Machine-learning estimates for materials that may not exist (not simulated directly):

Cd4NiF7 [P-1] / ML-r2SCAN+U / universal anisotropy factor A$_U$ 1.6
CuSiO$_3$ [P4/mbm, tetragonal] / ML-r2SCAN+U / largest phonon band gap 142 1/cm
Ba$_4$Sr$_2$Ga$_9$Ge$_{12}$Rh$_3$ [P$\bar{4}$m2, tetragonal] / ML-DFT-r2SCAN / second-order elastic constant C$_{66}$ 32 GPa
intermetallic MgNbPd$_4$ [C2/m, monoclinic] / ML-DFT-r2SCAN / absorptive part of the interband relative permittivity at 1 eV 33
intermetallic GdAuGa$_2$ [Cmcm, orthorhombic] / ML-DFT-r2SCAN / figure of merit ρλ along the optimal transport axis 17 ×10⁻¹⁶ Ω m²
Ca2Ag4Zn3Bi [P-4m2] / ML-DFT-r2SCAN / D(E$_F$) 0.38 per eV per atom
BaCdSe2 [R3m], Cd on Se's site, in the growth that favours it most / ML-r2SCAN+rVV10 with HSE06 band edges (remark: further charges may be stable) / formation energy in the +2 charge state with the Fermi level at the valence band maximum -0.9 eV
Sn$_4$SbTeSe$_2$ [I4/mmm, tetragonal] / ML-DFT-r2SCAN / spectral reflectance R(λ) at 650 nm 71 %